{"formula": "ordered SiSe0.5S1.5", "sg": "Cm", "case": "point defect Sb_{S}", "xc": "ML-r2SCAN+rVV10 with HSE06 band edges", "remark": "further charges may be stable", "transition level above valence band (+1/0) [eV]": 1.1}